Estimates, from a fitted model

# ML-estimated melting temperature [kelvin]; ML-estimated Debye temperature [kelvins]; ML-estimated bulk modulus [GPa]; ML-estimated enthalpy of formation [eV/atom]
YNb2 1798 201 105 0.00
Ti4Co 1495 373 122 -0.18
RbZr2ICl8 726 149 12.0 -2.0
BaPdSn 1322 190 53 -0.8
Ce14Si19 1709 319 80 -0.76
CoIn2Se4 1234 194 36.7 -0.56
orthorhombic GeH2 (Pnma) 289 245 10.5 0.15
Ba(ClO3)2 619 234 26.7 -0.9
TlPt2Cl5 634 128 20.9 -0.69
Cs5SeCl9 751 134 12.2 -1.7
olivine-type Na2ZnCl4 701 237 21.4 -1.9
Ce26Ru8In9 1098 168 52 -0.50
V9Ni6Ge7 1490 455 164 -0.39
Ta0.92Zn0.08 2519 263 195 -0.01
orthorhombic CsTiON (Pnma) 1473 294 66 -2.0
orthorhombic Tm6Ru2Ga (Immm) 1374 209 74 -0.50
LaIn2 1544 218 56 -0.58
YBrO 1657 261 42.9 -3.3
SrSi2Al9 1079 420 72 -0.15
RhPtP 1572 318 231 -0.65
Ba0.11Sr0.89F2 1602 361 68 -4.2
FeGePt 1179 237 170 -0.32
NaRh2 1404 307 133 0.01
K3RhF6 1056 295 36.3 -2.6